Surrogate-model predictions

1. Im-3m Fe(110) on Pmn21 Cu2HgSiS4(110): surrogate r2SCAN+rVV10 (remark: this method failed a lab check: work of separation) separation work 1.85 J/m^2
2. YB<sub>6</sub>(111) (Pm-3m) on a MoC(11-20) (P-6m2) substrate: surrogate r2SCAN+rVV10 separation work 3.36 J/m^2
3. Au(111) (Fm-3m) on a LuNiSb(100) (F-43m) substrate: surrogate r2SCAN+rVV10 (remark: this method failed a lab check: work of separation) separation work 2.37 J/m^2
4. Pm-3m ScRh3(111) on P63mc AlN(11-20): surrogate r2SCAN+rVV10 (remark: this method failed a lab check: work of separation) separation work 2.58 J/m^2
5. Ti<sub>8</sub>C<sub>5</sub>(0001) (R-3m) on a LaMg<sub>2</sub>(111) (Fd-3m) substrate: surrogate r2SCAN+rVV10 separation work 3.26 J/m^2
6. I4/mmm NbPd3(001) on Pm-3m Po(100): surrogate r2SCAN+rVV10 separation work 1.98 J/m^2
7. ZrTe<sub>2</sub>(0001) (P-3m1) on a BaAg<sub>5</sub>(10-10) (P6/mmm) substrate: surrogate r2SCAN+rVV10 separation work 1.08 J/m^2
8. R-3m PdCoO2(0001) on Imm2 Cu2GeTe3(010): surrogate r2SCAN+rVV10 separation work 2.49 J/m^2
9. NbO(100) (Pm-3m) on a CaSc<sub>2</sub>O<sub>4</sub>(001) (Pnma) substrate: surrogate r2SCAN+rVV10 (remark: this method failed a lab check: work of separation) separation work 1.99 J/m^2
10. TiO(20-1) (C2/m) on a Bi<sub>2</sub>Te<sub>3</sub>(0001) (R-3m) substrate: surrogate r2SCAN+rVV10 (remark: this method failed a lab check: work of separation) separation work 1.29 J/m^2
11. Fm-3m ScAs(100) on Pnnm CrB4(101): surrogate r2SCAN+rVV10 separation work 2.14 J/m^2
12. ZrTe<sub>3</sub>(001) (P2<sub>1</sub>/m) on an In(101) (I4/mmm) substrate: surrogate r2SCAN+rVV10 separation work 0.59 J/m^2
13. I41/a BaWO4(001) on P-3m1 SrMg2Sb2(0001): surrogate r2SCAN+rVV10 separation work 0.67 J/m^2
14. CoAl(100) (Pm-3m) on a BaMoO<sub>4</sub>(001) (I4<sub>1</sub>/a) substrate: surrogate r2SCAN+rVV10 (remark: this method failed a lab check: work of separation) separation work 1.76 J/m^2
15. NbRu(111) (P4/mmm) on an AlN(11-20) (P6<sub>3</sub>mc) substrate: surrogate r2SCAN+rVV10 (remark: this method failed a lab check: work of separation) separation work 3.21 J/m^2
16. Ba(110) on CaTiO3(100) (orthorhombic perovskite structure): surrogate r2SCAN+rVV10 (remark: this method failed a lab check: a work of adhesion's change between two substrates) ideal work of separation (W<sub>sep</sub>) 1.03 J/m^2
17. ThRh<sub>3</sub>(111) (Pm-3m) on an Al(110) (Fm-3m) substrate: surrogate r2SCAN+rVV10 separation work 3.63 J/m^2
18. NbP(001) (I4<sub>1</sub>md) on a ZrSe<sub>2</sub>(0001) (P-3m1) substrate: surrogate r2SCAN+rVV10 (remark: this method failed a lab check: work of separation) separation work 2.11 J/m^2
19. TiRe(100) (Pm-3m) on a SrRuO<sub>3</sub>(100) (Pnma) substrate: surrogate r2SCAN+rVV10 separation work 3.51 J/m^2
20. ScAl<sub>3</sub>(100) (Pm-3m) on a CuS<sub>2</sub>(100) (Pa-3) substrate: surrogate r2SCAN+rVV10 separation work 3.11 J/m^2
21. Pmmn Cu3Ge(001) on Cc Ga2Se3(010): surrogate r2SCAN+rVV10 (remark: this method failed a lab check: work of separation) separation work 0.93 J/m^2
22. V<sub>2</sub>AlC(0001) (P6<sub>3</sub>/mmc) on an YH<sub>2</sub>(111) (Fm-3m) substrate: surrogate r2SCAN+rVV10 separation work 2.57 J/m^2
23. NiSb(10-10) (P6<sub>3</sub>/mmc) on a Ni(111) (Fm-3m) substrate: surrogate r2SCAN+rVV10 separation work 2.36 J/m^2
24. PdCu<sub>3</sub>(110) (Pm-3m) on a Fe(110) (Im-3m) substrate: surrogate r2SCAN+rVV10 separation work 3.74 J/m^2